Estimates for ideal, clean interfaces

ML-r2SCAN+rVV10 gives cubic Ba3SnO(100) covered by cubic RhSi(100) a work of separation of 1.78 J/m².